ML estimates for materials that may not exist:

AuCu/Si(110) metal-semiconductor junction by ML-DFT-r2SCAN -> interfacial energy 0.7 J m-2
BaAgInSe₃ (Cmcm) by ML-r2SCAN+rVV10 -> predicted band-gap energy 0.4 eV
monoclinic LaNbO₄(221̄) contacted by rutile-type IrO₂(100) by ML-r2SCAN+rVV10 with HSE06 band edges (remark: this method failed a lab check) -> Φ_Bn 2.8 eV
InₓGa₁₋ₓAs (x = 0.875)/InₓAl₁₋ₓAs (x = 0.6875) interface on InP(001) by ML-HSE06 + spin-orbit coupling (remark: this method failed a lab check) -> conduction band offset (In₀.₆₈₇₅Al₀.₃₁₂₅As relative to In₀.₈₇₅Ga₀.₁₂₅As) 0.4 eV
Ag₃Sn/α-Ga₂O₃(0001) metal-semiconductor junction by ML-r2SCAN with HSE06 band edges (remark: this method failed a lab check) -> Φ_Bn 1.6 eV
tetragonal Ca₂ZnN₂(110) contacted by D03 LaMg₃(110) by ML-r2SCAN+rVV10 with HSE06 band edges (remark: this method failed a lab check) -> Φ_Bn 0.1 eV
a-ZrO₂ with an Ir₃La metal gate, interfacial oxygen 2 nm⁻² by ML-DFT-r2SCAN (remark: a learned potential made the glass) -> work of separation with slabs frozen at the interface geometry 3.2 J m-2
orthorhombic Sr₂Ta₂O₇(010) contacted by β-Ta₂N(101̄0) by ML-r2SCAN+rVV10 with HSE06 band edges (remark: this method failed a lab check) -> Φ_Bn -0.1 eV